Predictions of a model fitted to DFT for real and hypothetical materials (not simulated directly):

With ML-r2SCAN+rVV10 and r2SCAN, we obtain for KCaP (P-62m) a hole-polaron binding energy Eb of 75 meV. Calculations on Sr2Cd2BiSb2P (P2_1/c) with ML-r2SCAN+rVV10 and r2SCAN yield a hole-polaron binding energy Eb of 9.6 meV.